At the ML-r2SCAN+rVV10 with HSE06 band edges level, Te on Fr's site in FrCrTe2 (R3m) (in the growth that favours it most) (remark: further charges may be stable) shows a defect formation energy with E_F halfway between the VBM and CBM of 1.2 eV.
According to ML-r2SCAN with HSE06 band edges, lithium substituting for zinc (Li_Zn) in tetragonal As1 Ba1 F1 Zn1 (No. 129) (in the growth limit that most favours this defect) (remark: further charges may be stable) has a defect formation energy with E_F halfway between the VBM and CBM of -0.3 eV.
According to ML-r2SCAN with HSE06 band edges, a magnesium self-interstitial (Mg_i) in orthorhombic Li5 Mg1 Na1 Te4 (No. 59) (in the growth limit that most favours this defect) (remark: further charges may be stable) has a defect formation energy with E_F halfway between the VBM and CBM of 1.2 eV.
At the ML-r2SCAN with HSE06 band edges level, an interstitial nickel atom (Ni_i) in β-CaB4O7 (in the growth limit that most favours this defect) (remark: further charges may be stable) shows a defect formation energy with E_F halfway between the VBM and CBM of 4.7 eV.
At the ML-r2SCAN with HSE06 band edges level, Cl on O's site in Li2Ti6O13 (C2/m) (in the growth that favours it most) (remark: further charges may be stable) shows a defect formation energy with E_F halfway between the VBM and CBM of 0.2 eV.
At the ML model of the study of a defect (r2SCAN+rVV10, against HSE06's band edges, with one trapped carrier's self-interaction removed) level, palladium substituting for cadmium (Pd_Cd) in monoclinic ordered Cs2Mg0.75Cd2.25TeS3 (No. 7) (remark: further charges may be stable) shows a defect formation energy (DFE) with E_F at the center of the band gap, under defect-favoring growth conditions of 1.1 eV.
At the ML-r2SCAN+rVV10 with HSE06 band edges level, silicon substituting for phosphorus (Si_P) in monoclinic ordered ZnSnAs1.5P0.5 (No. 5) (in the growth limit that most favours this defect) (remark: further charges may be stable) shows a defect formation energy with E_F halfway between the VBM and CBM of 1.1 eV.
At the ML-r2SCAN with HSE06 band edges level, N on O's site in Rb4ThMo4O16 (C2/c) (in the growth that favours it most) (remark: further charges may be stable) shows a defect formation energy with E_F halfway between the VBM and CBM of 2.9 eV.
At the ML-r2SCAN+rVV10 with HSE06 band edges level, a selenium self-interstitial (Se_i) in monoclinic Ga2 Ge1 Se1 (No. 14) (in the growth limit that most favours this defect) (remark: further charges may be stable) shows a defect formation energy with E_F halfway between the VBM and CBM of 2.5 eV.
At the ML-r2SCAN with HSE06 band edges level, O on Te's site in RhGeTe (Pbca) (in the growth that favours it most) (remark: further charges may be stable) shows a defect formation energy with E_F halfway between the VBM and CBM of 2.9 eV.
According to ML-r2SCAN with HSE06 band edges, iodine substituting for phosphorus (I_P) in hexagonal Ca1 In2 P2 (No. 194) (in the growth limit that most favours this defect) (remark: further charges may be stable) has a defect formation energy with E_F halfway between the VBM and CBM of 2.3 eV.
At the ML-r2SCAN with HSE06 band edges level, chlorine substituting for oxygen (Cl_O) in cubic Ce1 O2 (No. 225) (in the growth limit that most favours this defect) (remark: further charges may be stable) shows a defect formation energy with E_F halfway between the VBM and CBM of 1.5 eV.
At the ML model of the study of a defect (r2SCAN, against HSE06's band edges) level, an interstitial silicon atom (Si_i) in orthorhombic Sc2Mo3O12 (remark: further charges may be stable) shows a defect formation energy (DFE) with E_F at the center of the band gap, under defect-favoring growth conditions of 1.8 eV.
At the ML-r2SCAN+rVV10 with HSE06 band edges level, an antimony-site vacancy (V_Sb) in tetragonal K8 Mg1 P3 Sb1 (No. 129) (in the growth limit that most favours this defect) (remark: further charges may be stable) shows a defect formation energy with E_F halfway between the VBM and CBM of 0.4 eV.
At the ML-r2SCAN with HSE06 band edges level, sulfur substituting for antimony (S_Sb) in tetragonal Ga1 Ni2 Sb1 Ti2 (No. 122) (in the growth limit that most favours this defect) (remark: further charges may be stable) shows a defect formation energy with E_F halfway between the VBM and CBM of 1.7 eV.
At the ML model of the study of a defect (r2SCAN, against HSE06's band edges) level, interstitial Cu in K2Mg5In4Sn2S16 (Pm) (remark: further charges may be stable) shows a defect formation energy (DFE) with E_F at the center of the band gap, under defect-favoring growth conditions of 0.3 eV.
At the ML-r2SCAN with HSE06 band edges level, lithium substituting for magnesium (Li_Mg) in orthorhombic Mg1 O3 Se1 (No. 62) (in the growth limit that most favours this defect) (remark: further charges may be stable) shows a defect formation energy with E_F halfway between the VBM and CBM of -0.5 eV.
According to an ML model of the study of a defect (r2SCAN+rVV10, against HSE06's band edges, with one trapped carrier's self-interaction removed), an interstitial magnesium atom (Mg_i) in monoclinic H9C6N13O3 (No. 9) (remark: further charges may be stable) has a defect formation energy (DFE) with E_F at the center of the band gap, under defect-favoring growth conditions of 3.0 eV.
At the ML model of the study of a defect (r2SCAN+rVV10, against HSE06's band edges) level, iron substituting for molybdenum (Fe_Mo) in orthorhombic Mo2 S6 Si1 (No. 35) (remark: further charges may be stable) shows a defect formation energy (DFE) with E_F at the center of the band gap, under defect-favoring growth conditions of 1.8 eV.
At the ML-r2SCAN with HSE06 band edges level, chlorine substituting for oxygen (Cl_O) in trigonal Mg2 O3 Zn1 (No. 164) (in the growth limit that most favours this defect) (remark: further charges may be stable) shows a defect formation energy with E_F halfway between the VBM and CBM of 2.1 eV.
At the ML-r2SCAN with HSE06 band edges level, tantalum substituting for oxygen (Ta_O) in triclinic Ca1 O3 Si1 (No. 2) (in the growth limit that most favours this defect) (remark: further charges may be stable) shows a defect formation energy with E_F halfway between the VBM and CBM of 3.6 eV.
At the ML model of the study of a defect (r2SCAN, against HSE06's band edges) level, an interstitial hydrogen atom (H_i) in orthorhombic B2 Ca1 O4 (No. 60) (remark: further charges may be stable) shows a defect formation energy (DFE) with E_F at the center of the band gap, under defect-favoring growth conditions of 1.7 eV.
According to an ML model of the study of a defect (r2SCAN, against HSE06's band edges), nickel substituting for copper (Ni_Cu) in orthorhombic Al1 Be2 Cu1 S4 (No. 31) (remark: further charges may be stable) has a defect formation energy (DFE) with E_F at the center of the band gap, under defect-favoring growth conditions of 0.4 eV.
At the ML-r2SCAN with HSE06 band edges level, fluorine substituting for oxygen (F_O) in tetragonal O5 S1 Sn2 (No. 114) (in the growth limit that most favours this defect) (remark: further charges may be stable) shows a defect formation energy with E_F halfway between the VBM and CBM of 0.7 eV.
According to ML-r2SCAN+rVV10 with HSE06 band edges, indium substituting for cadmium (In_Cd) in hexagonal Cd1 Te1 (No. 181) (in the growth limit that most favours this defect) (remark: further charges may be stable) has a defect formation energy with E_F halfway between the VBM and CBM of 0.0 eV.
According to an ML model of the study of a defect (r2SCAN, against HSE06's band edges), Rh on Ag's site in Ba2CaAg3AsP2 (P1) (remark: further charges may be stable) has a defect formation energy (DFE) with E_F at the center of the band gap, under defect-favoring growth conditions of 1.1 eV.
At the ML model of the study of a defect (r2SCAN, against HSE06's band edges) level, interstitial S in Mg2AsN3 (Cmc21) (remark: further charges may be stable) shows a defect formation energy (DFE) with E_F at the center of the band gap, under defect-favoring growth conditions of 5.7 eV.
According to ML-r2SCAN with HSE06 band edges, magnesium substituting for indium (Mg_In) in monoclinic In1 O4 Sb1 (No. 14) (in the growth limit that most favours this defect) (remark: further charges may be stable) has a defect formation energy with E_F halfway between the VBM and CBM of 1.4 eV.
At the ML-r2SCAN with HSE06 band edges level, manganese substituting for scandium (Mn_Sc) in ReO3-type ScF3 (in the growth limit that most favours this defect) (remark: further charges may be stable) shows a defect formation energy with E_F halfway between the VBM and CBM of -0.2 eV.
According to ML-r2SCAN with HSE06 band edges, sodium substituting for barium (Na_Ba) in hexagonal B1 Ba3 O3 P1 (No. 194) (in the growth limit that most favours this defect) (remark: further charges may be stable) has a defect formation energy with E_F halfway between the VBM and CBM of 0.1 eV.
According to an ML model of the study of a defect (r2SCAN, against HSE06's band edges), gallium substituting for zirconium (Ga_Zr) in orthorhombic O2 Zr1 (No. 29) (remark: further charges may be stable) has a defect formation energy (DFE) with E_F at the center of the band gap, under defect-favoring growth conditions of 0.7 eV.